Table 1. Selected properties of Ta1.3Nb0.7PdS6. ML-estimated band gap: 0.79 eV

Table 1. Selected properties of NdO2. ML-estimated band gap: 4.5 eV

Table 1. Selected properties of TaTmSe4. ML-estimated band gap: 1.6 eV

Table 1. Selected properties of Ba0.85Ni0.15ScCuS3. ML-estimated band gap: 1.5 eV

Table 1. Selected properties of Ag2Se2O7. ML-estimated band gap: 2.8 eV

Table 1. Selected properties of CuAs2O6. ML-estimated band gap: 2.9 eV

Table 1. Selected properties of KIn0.7Fe0.3S2. ML-estimated band gap: 1.6 eV

Table 1. Selected properties of Zn0.98Co0.02Te (F-43m). ML-estimated band gap: 2.1 eV